Learned estimates of DFT results for possibly hypothetical materials (not calculations).

When Nb$_3$Ru on top of a-ZrO$_2$ is calculated with ML-r2SCAN (remark: a learned potential made the glass), the ideal work of separation with unrelaxed surfaces is 3.29 J m⁻².
We ran ML-r2SCAN on AuPt on top of a-HfO$_2$, interfacial oxygen 2 nm⁻² (remark: a learned potential made the glass) and found that its ideal work of separation with unrelaxed surfaces is 1.95 J m⁻².
We ran ML-r2SCAN on crystalline Cr$_3$Hf on top of a-ZrO$_2$ (remark: a learned potential made the glass) and found that its ideal work of separation with unrelaxed surfaces is 4.21 J m⁻².
When Bi$_3$Ba on top of a-HfO$_2$ is calculated with ML-r2SCAN (remark: a learned potential made the glass), the ideal work of separation with unrelaxed surfaces is 1.40 J m⁻².
When W3Sn on amorphous SiO2 is calculated with ML-r2SCAN (remark: a learned potential made the glass), the ideal work of separation with unrelaxed surfaces is 0.24 J m⁻².
When BaGa on top of a-SiO$_2$ is calculated with ML-r2SCAN (remark: a learned potential made the glass), the ideal work of separation with unrelaxed surfaces is 2.10 J m⁻².
When largely disordered Sc$_3$V on top of a-HfO$_2$ is calculated with ML-r2SCAN (remark: a learned potential made the glass), the ideal work of separation with unrelaxed surfaces is 4.50 J m⁻².
When SbNb on top of a-ZrO$_2$ is calculated with ML-r2SCAN (remark: a learned potential made the glass), the ideal work of separation with unrelaxed surfaces is 0.46 J m⁻².
We ran ML-r2SCAN on Mo$_3$Ti on top of a-ZrO$_2$ (remark: a learned potential made the glass) and found that its ideal work of separation with unrelaxed surfaces is 3.31 J m⁻².
We ran ML-r2SCAN on crystalline WZrC$_2$ on top of a-HfO$_2$, interfacial oxygen 7 nm⁻² (remark: a learned potential made the glass) and found that its ideal work of separation with unrelaxed surfaces is 2.52 J m⁻².
When ReTi on top of a-SiO$_2$ is calculated with ML-r2SCAN (remark: a learned potential made the glass), the ideal work of separation with unrelaxed surfaces is 2.78 J m⁻².
We ran ML-r2SCAN on crystalline HfAlN$_2$ on top of a-Al$_2$O$_3$, interfacial oxygen 7 nm⁻² (remark: a learned potential made the glass) and found that its ideal work of separation with unrelaxed surfaces is 4.58 J m⁻².
We ran ML-r2SCAN on Mn$_3$Sr on top of a-HfSiO$_4$ (remark: a learned potential made the glass) and found that its ideal work of separation with unrelaxed surfaces is 1.97 J m⁻².
We ran ML-r2SCAN on crystalline MoScC$_2$ on top of a-HfO$_2$ (remark: a learned potential made the glass) and found that its ideal work of separation with unrelaxed surfaces is 2.14 J m⁻².
When crystalline NbTiN$_2$ on top of a-HfO$_2$ is calculated with ML-r2SCAN (remark: a learned potential made the glass), the ideal work of separation with unrelaxed surfaces is 1.86 J m⁻².
When MoY on top of a-ZrO$_2$ is calculated with ML-r2SCAN (remark: a learned potential made the glass), the ideal work of separation with unrelaxed surfaces is 3.97 J m⁻².